Machine-learning estimates, not calculations

estimated r²SCAN+rVV10 predicts that Fm-3m Ir(111) on Pmn21 Te2SO7(110) (remark: this method failed a lab check: work of separation) has a work of separation of 1.1 J/m². estimated r²SCAN+rVV10 predicts that a hexagonal Zn (0001)/rhombohedral Sb₂Te₃ (0001) junction (remark: this method failed a lab check: work of separation) has a work of separation of 0.5 J/m². estimated r²SCAN+rVV10 predicts that an orthorhombic Ag₂BaSnS₄ (001)/tetragonal Ba₂OTe (001) junction has a work of separation of 0.4 J/m². estimated r²SCAN+rVV10 gives an orthorhombic Ca₃VN₃ (100)/orthorhombic ZrO₂ (100) junction a work of separation of 1.4 J/m². estimated r²SCAN+rVV10 gives a hexagonal Os (0001)/cubic Si (111) junction (remark: this method failed a lab check: work of separation) a work of separation of 4.1 J/m². estimated r²SCAN+rVV10 gives I4/mcm Ta5Si3(110) on Pm-3m CoAl(111) a work of separation of 5.1 J/m². estimated r²SCAN+rVV10 gives R-3c FeBO3(10-11) on Pnnm PtO2(100) a work of separation of 1.2 J/m². estimated r²SCAN+rVV10 predicts that a cubic Au (110)/cubic Gd₂Sn₂O₇ (110) junction (remark: this method failed a lab check: work of separation) has a work of separation of 0.8 J/m². estimated r²SCAN+rVV10 gives a Co (0001)/TiSi₂ (001) (C54 structure) stack (remark: this method has passed no lab check, and failed one on pairs that react) a work of separation of 4.4 J/m². estimated r²SCAN+rVV10 gives a hexagonal Ti₃Al (10-10)/hexagonal SrAgP (10-14) junction (remark: this method failed a lab check: work of separation) a work of separation of 2.2 J/m². estimated r²SCAN+rVV10 gives a tetragonal Ta₃B₂ (100)/trigonal La₂O₂S (01-11) junction (remark: this method failed a lab check: work of separation) a work of separation of 1.6 J/m². estimated r²SCAN+rVV10 predicts that C2/c LiTa3O8(110) on Pm-3m Sr3BiN(110) has a work of separation of 1.2 J/m². estimated r²SCAN+rVV10 predicts that a tetragonal LaCuOS (001)/cubic GaP (111)B junction has a work of separation of 1.9 J/m². estimated r²SCAN+rVV10 gives a hexagonal SrPd₅ (0001)/trigonal HfTe₂ (0001) junction a work of separation of 1.4 J/m². estimated r²SCAN+rVV10 gives a cubic NaCl (100)/rhombohedral Ba₂PCl (01-12) junction a work of separation of 0.3 J/m². estimated r²SCAN+rVV10 predicts that an orthorhombic Cr₃C₂ (001)/cubic Pd (110) junction has a work of separation of 4.4 J/m². estimated r²SCAN+rVV10 gives a cubic BaNbO₃ (100)/tetragonal Cu₂S (101) junction (remark: this method failed a lab check: work of separation) a work of separation of 1.4 J/m². estimated r²SCAN+rVV10 predicts that an Au (001)/NiGe (111) (MnP type) stack (remark: this method has passed no lab check, and failed one on pairs that react) has a work of separation of 2.4 J/m². estimated r²SCAN+rVV10 gives a Na (110)/RuB₂ (110) (ruthenium diboride type) stack (remark: this method has passed no lab check, and failed one on pairs that react) a work of separation of 1.8 J/m². estimated r²SCAN+rVV10 predicts that P4/mmm CuAu(001) on P63/mmc Co(10-10) has a work of separation of 3.3 J/m². estimated r²SCAN+rVV10 gives Pnma Ru2Si(010) on Pm-3m PrHg(110) a work of separation of 3.3 J/m². estimated r²SCAN+rVV10 predicts that a cubic NbO (100)/tetragonal FePt (001) junction has a work of separation of 4.7 J/m². estimated r²SCAN+rVV10 gives a hexagonal Hf₃Al₃C₅ (0001)/cubic TbAs (100) junction a work of separation of 1.8 J/m². estimated r²SCAN+rVV10 predicts that a hexagonal LaGa₂ (10-11)/monoclinic Ni₃Sn₄ (001) junction has a work of separation of 1.9 J/m². estimated r²SCAN+rVV10 gives an orthorhombic CrB (010)/cubic BP (110) junction (remark: this method failed a lab check: work of separation) a work of separation of 3.2 J/m². estimated r²SCAN+rVV10 predicts that a TiO₂ (100) (P4₂/mnm)/rhombohedral RbErS₂ (10-14) junction has a work of separation of 0.7 J/m². estimated r²SCAN+rVV10 predicts that a tetragonal Mo₂N (100)/hexagonal YSi₂ (10-11) junction has a work of separation of 2.3 J/m². estimated r²SCAN+rVV10 gives an In (101)/YSi (010) (CrB type) stack (remark: this method has passed no lab check, and failed one on pairs that react) a work of separation of 1.6 J/m². estimated r²SCAN+rVV10 gives a cubic Rb₂TeCl₆ (111)/hexagonal MnTe (0001) junction a work of separation of 0.2 J/m². estimated r²SCAN+rVV10 predicts that P6/mmm SrPd5(0001) on P63/mmc Tm(0001) has a work of separation of 4.6 J/m². estimated r²SCAN+rVV10 predicts that a cubic Li (111)/cubic TaRuSb (110) junction (remark: this method failed a lab check: work of separation) has a work of separation of 2 J/m². estimated r²SCAN+rVV10 gives a monoclinic ZrTe₃ (001)/cubic GaAs (100) junction (remark: this method failed a lab check: work of separation) a work of separation of 0.5 J/m².